Te4BiSb3 [Pmn21] | ML-r²SCAN | ΔE<sub>f</sub>: -0.11 eV/atom
Li<sub>2</sub>Mg<sub>5</sub>Sb<sub>4</sub> [P2], at 300 K | ML-r²SCAN+rVV10 | lattice thermal conductivity κ<sub>pure</sub> of isotopically pure material: 1.68 W/m-K
Cu<sub>0.82</sub>Co<sub>0.18</sub> glass | ML-r²SCAN (remark: a learned potential made the glass) | volumetric mass density: 8.88 g/cc
Fe4Bi [I4/m], (121) surface | ML-RPBE | RPBE-calculated nitrogen adsorption energy ΔE_N*: -0.41 eV
KLiPo [P4/nmm] | ML-r²SCAN+rVV10 | electron effective mass: 0.200 m₀
Ga<sub>2</sub>Se<sub>3</sub> [Cc], Zn at the Ga position | ML-HSE06 (remark: further charges may be stable) | acceptor ionization energy (0/-1): 0.33 eV
C22H28Cd3N2O14S2 [P-1] | ML-r²SCAN+rVV10 | predicted bandgap energy: 3.33 eV
Cu<sub>2</sub>CrO<sub>5</sub> [C2/m] | ML-PBEsol+U (remark: without LO-TO splitting) | highest optical phonon frequency at Γ: 950 cm-1
In(NO3)3 [C2/m], at 300 K | ML-r²SCAN | lattice thermal conductivity κ<sub>pure</sub> of isotopically pure material: 0.96 W/m-K
AuAgBr<sub>4</sub> in bilayer form | ML-r²SCAN+rVV10 (remark: this method failed a lab check) | ideal work of separation: 0.246 J m⁻²
P42/mnm MgF2(101) on F-43m AlP(110) | ML-r²SCAN+rVV10 with HSE06 band edges | valence band offset ΔE<sub>v</sub> (positive if lower in AlP): -5.54 eV
amorphous Ta78Ba16Ni6 oxide | ML-r²SCAN+rVV10 (remark: a learned potential made the glass) | ΔE<sub>form</sub>: -3.07 eV/atom
Ba<sub>21</sub>Tl<sub>7</sub>Sb<sub>4</sub>PdPt<sub>7</sub> [Cmcm] | ML-r²SCAN+rVV10 | ΔE<sub>f</sub>: -0.82 eV/atom
Li2Ge2TeSe2 [R-3m] | ML-r²SCAN | high-frequency dielectric constant ε<sub>∞</sub>: 14.7
InAl4Sb5 [Imm2], Sn on In's site | ML-r²SCAN+rVV10 with HSE06 band edges (remark: further charges may be stable) | (+1/0) level relative to the valence band maximum: 1.21 eV
crystalline LuN on a HfO<sub>2</sub> substrate | ML-r²SCAN (remark: a learned potential made the glass) | work of separation W<sub>sep</sub> without relaxation: 2.36 J m⁻²